These calculated values have been blurred a little, so none is exact

| crystal | system | theory | remark | result |
|---|---|---|---|---|
| monoclinic HfO2 | Ba on Hf's site next to interstitial Cu | approximate HSE06 | - | E(+1/0) − E_VBM 1.05 eV |
| Hf0.5Zr0.5O2 in hafnia's polar orthorhombic form, with Hf and Zr in alternate (001) planes | N_O-V_O pair | approximate HSE06 | a level of N_O–v_O may be missing | transition level above valence band (-2/-3) 5.14 eV |